Estimates, from a fitted model

# ML-estimated lattice parameter c [Angstrom]; ML-estimated formation enthalpy [eV per atom]; ML-estimated Debye θ [kelvin]; ML-estimated Youngs modulus [GPa]; ML-estimated average atomic volume [Å³/atom]
Sm2MnCuO6 (R-3c) | 12.77, -2.72, 410, 170, 11.32
tetragonal Hf9S2 (I41/amd, No. 141) | 8.72, -0.68, 230, 156, 20.3
hexagonal AuLaSi (P63/mmc, No. 194) | 8.77, -0.86, 260, 113, 22.9
tetragonal BiF0.1LaO0.9S2 (P4/nmm, No. 129) | 13.89, -1.89, 220, 78, 22.6
Fe0.9Be0.1TiO3 (R-3) | 13.30, -2.64, 560, 186, 10.46
rhombohedral AuTl3Se2 (R-3c, No. 167) | 8.90, -0.30, 100, 25.1, 27.9
tetragonal Li3AgGeO4 (I41/a, No. 88) | 6.90, -1.84, 400, 79, 11.34
rhombohedral Au3Sn7Tb (R-3c, No. 167) | 13.72, -0.33, 180, 68, 23.9
tetragonal HgLi6C4S8 (I41/a, No. 88) | 8.64, -0.58, 230, 22.1, 19.06
tetragonal AuLaI3 (I4mm, No. 107) | 10.16, -1.28, 120, 25.6, 36.5
rhombohedral DyRbTeS (R-3m, No. 166) | 27.18, -1.84, 210, 56, 31.8
Ta0.97Ca0.03As0.83 (I41md) | 7.24, -0.58, 330, 215, 17.88
tetragonal CuCeAs2 (P4/nmm, No. 129) | 9.83, -0.93, 270, 110, 20.0
trigonal ZnLiNdN2 (P-3m1, No. 164) | 6.72, -0.95, 460, 195, 12.61
RbNi (I41/acd) | 12.96, 0.16, 120, 14.0, 36.4
Ca2YFe3O8 (P4/mmm) | 11.99, -2.60, 520, 184, 11.76